Within ML-HSE06, a vacancy on the P sublattice in barium indium phosphide BaIn2P2 (#194) (remark: further charges may be stable) is found to have an E(0/-) - E_VBM of 0.4 eV.
Fe0.5Co0.35B0.15 glass was studied in ML-r2SCAN (remark: a learned potential made the glass), where its per-atom formation energy equals 0.0 eV atom⁻¹.
Within ML-r²SCAN with HSE06 band edges, MoSi2 deposited on AlN(10-10) (remark: this method failed a lab check) is found to have an electron barrier height of 2.3 eV.
Within ML-r²SCAN+rVV10 with HSE06 band edges, RuAl(110) bonded to BaO(001) is found to have an electron barrier height of 1.2 eV.
amorphous silicon aluminum barium oxynitride (Al/(Si+Al+Ba) = 0.36, Ba/(Si+Al+Ba) = 0.05, N/(N+O) = 0.62) was studied in ML-r²SCAN+rVV10 (remark: a learned potential made the glass), where its density ρ equals 3.2 g/cm³.
Within ML-r²SCAN+rVV10 with HSE06 band edges, the CoSi2(111)/single-layer phosphorene contact (remark: this method failed a lab check) is found to have an electron barrier height of 0.6 eV.
A N atom occupying a Se lattice site in ZnCu2SiSe2S2 (#5) was studied in ML-DD-RSH-CAM (remark: further charges may be stable), where its E(0/-) - E_VBM equals 1.1 eV.
Within ML-HSE06, Rb on Gd's site in RbGdSiSe4 (P21) (remark: further charges may be stable) is found to have an E(+/0) - E_VBM of 0.4 eV.
Within ML-r2SCAN, crystalline MoAlN2/a-HfSiO4 (remark: a learned potential made the glass) is found to have a work of separation W_sep without relaxation of 1.7 J m-2.
The (110) surface of erbium nickel scandium oxide ErNi2ScO5 (#36) was studied in ML-r²SCAN+U, where its surface energy per unit area equals 1.5 J m-2.
Within ML-PBEsol, the yttrium palladium germanide YPd4Ge (#51) is found to have a shear modulus G of 47 GPa.
Within ML-PBEsol, the (110) surface of rhodium phosphide Rh5P3 (#140) is found to have a work function Φ of 5.0 eV.